Machine-learning estimates, not calculations

InAs(111)A with a CaI$_2$(0001) overlayer | ML-estimated r²SCAN+rVV10 | work of separation 0.2 J/m²
Sc(0001) on CaF2(110) (fluorite structure) | ML-estimated r²SCAN+rVV10 (remark: this method failed a lab check: a work of adhesion's change between two substrates) | work of separation 1.02 J/m²
Sc(0001)/HfO$_2$(001) (baddeleyite type) interface | ML-estimated r²SCAN+rVV10 (remark: this method failed a lab check: a work of adhesion's change between two substrates) | work of separation 2.53 J/m²
Sr$_3$BiN(110) with a TmAu(100) overlayer | ML-estimated r²SCAN+rVV10 (remark: this method failed a lab check: work of separation) | work of separation 1.24 J/m²
Sr$_2$Nb$_2$O$_7$(010) with a CaCrO$_4$(101) overlayer | ML-estimated r²SCAN+rVV10 | work of separation 0.94 J/m²
CaO(100) with an YPt$_2$(100) overlayer | ML-estimated r²SCAN+rVV10 (remark: this method failed a lab check: work of separation) | work of separation 1.21 J/m²
Pm-3m CoAl(110) on Fm-3m NiO(100) | ML-estimated r²SCAN+rVV10 (remark: this method failed a lab check: work of separation) | work of separation 1.34 J/m²
Si(111) with a RbSmO$_2$(10$\bar{1}$1) overlayer | ML-estimated r²SCAN+rVV10 | work of separation 0.98 J/m²
AlB$_2$(10$\bar{1}$1) with an YPt$_3$(110) overlayer | ML-estimated r²SCAN+rVV10 | work of separation 4.1 J/m²
Fm-3m SrF2(110) on Ima2 Sr2In2O5(100) | ML-estimated r²SCAN+rVV10 | work of separation 0.95 J/m²
YIr$_2$(111) with a FePt(100) overlayer | ML-estimated r²SCAN+rVV10 | work of separation 3.71 J/m²
InTe(111) with an YbIn(111) overlayer | ML-estimated r²SCAN+rVV10 | work of separation 1.48 J/m²
Zr$_5$Ge$_3$(0001) with an Al(111) overlayer | ML-estimated r²SCAN+rVV10 | work of separation 3.01 J/m²
MgAg(100) with a Pd(100) overlayer | ML-estimated r²SCAN+rVV10 | work of separation 3.56 J/m²
Pnma YCuS2(100) on I4/m Ba2CaWO6(110) | ML-estimated r²SCAN+rVV10 | work of separation 1.06 J/m²
Tb$_2$O$_2$Te(102) with a TiRu(111) overlayer | ML-estimated r²SCAN+rVV10 (remark: this method failed a lab check: work of separation) | work of separation 2.1 J/m²